crystal  method  electron barrier [eV]
Ru(0001) on a quartz-structured SiO2(0001) substrate  ML-r2SCAN+rVV10 with HSE06 band edges  2.70
Ir(111) on a Si2N2O(110) substrate  ML-r2SCAN+rVV10 with HSE06 band edges  4.56
Bi(0001) on a LaScO3(100) substrate  ML-r2SCAN+rVV10 with HSE06 band edges  2.97
Rh(001) on a baddeleyite-structured ZrO2(111) substrate  ML-r2SCAN+rVV10 with HSE06 band edges  1.86
Pd(111) on TeO2(100) (paratellurite structure)  ML-r2SCAN+rVV10 with HSE06 band edges  2.15
Be(0001) on a La2SiO5(100) substrate  ML-r2SCAN+rVV10 with HSE06 band edges  3.22
Ti(0001) on a Li3PO4(010) substrate  ML-r2SCAN+rVV10 with HSE06 band edges  2.95
Ti(0001) on a LaInO3(001) substrate  ML-r2SCAN+rVV10 with HSE06 band edges  0.65
NiAl(110) on a PbF2(110) substrate  ML-r2SCAN+rVV10 with HSE06 band edges  2.05
Pb(001) on Sr-ended SrHfO3(101) (orthorhombic perovskite structure)  ML-r2SCAN+rVV10 with HSE06 band edges  2.81
Fe(110) on a SrHfO3(001) substrate  ML-r2SCAN+rVV10 with HSE06 band edges  1.64
Al(111) on a NaCl(110) substrate  ML-r2SCAN+rVV10 with HSE06 band edges  2.41